Surrogate-model predictions

With ML-estimated r²SCAN+rVV10, we obtain for cubic Au(110)/hexagonal LaBr3(10-10) (remark: this method failed a lab check: work of separation) an interfacial work of separation of 0.45 J/m^2.
Calculations on Fm-3m Ag(111) on Pbam Ru5Si3(010) with ML-estimated r²SCAN+rVV10 yield an interfacial work of separation of 2.55 J/m^2.
Calculations on Fm-3m Rh2P(100) on P6422 TaSi2(10-10) with ML-estimated r²SCAN+rVV10 yield an interfacial work of separation of 5.15 J/m^2.
With ML-estimated r²SCAN+rVV10, we obtain for rhombohedral Bi4Se3(0001)/hexagonal CdS(0001)A (remark: this method failed a lab check: work of separation) an interfacial work of separation of 0.38 J/m^2.
With ML-estimated r²SCAN+rVV10, we obtain for P4/mmm TiAl(101) on Fm-3m CaSe(100) (remark: this method failed a lab check: work of separation) an interfacial work of separation of 0.89 J/m^2.
Calculations on hexagonal WSe2(0001)/cubic BeS(111)B with ML-estimated r²SCAN+rVV10 yield an interfacial work of separation of 0.51 J/m^2.
Calculations on cubic Ti3AlN(100)/tetragonal MoO2(100) with ML-estimated r²SCAN+rVV10 yield an interfacial work of separation of 2.87 J/m^2.
Calculations on cubic NdZn(100)/trigonal MgCl2(0001) with ML-estimated r²SCAN+rVV10 (remark: this method failed a lab check: work of separation) yield an interfacial work of separation of 0.3 J/m^2.